Estimated by a model fitted to DFT

4H-SiC in P63mc, Mo on C's site next to P on C's site by ML-predicted HSE06 hybrid DFT -> binding energy (positive if they attract) (Fermi level at the conduction band's bottom) 0.35 eV
corundum (aluminium oxide), nearest-neighbor Fe_Al–Ni_i pair by ML-HSE06 hybrid DFT -> binding energy (positive if they attract) (Fe_Al(0) + Ni_i(+2) → Fe_Al–Ni_i(+2)) 0.3 eV
monoclinic HfO2 in P21/c, W on Hf's site next to interstitial Cr by surrogate HSE06 hybrid DFT -> binding energy (positive if they attract) (W_Hf(+2) + Cr_i(+4) → W_Hf–Cr_i(+6)) -1.42 eV
hexagonal boron nitride, nearest-neighbor C_B–Si_B pair by ML-estimated HSE06 hybrid DFT -> binding energy (positive if they attract) (C_B(0) + Si_B(0) → C_B–Si_B(0)) 0.94 eV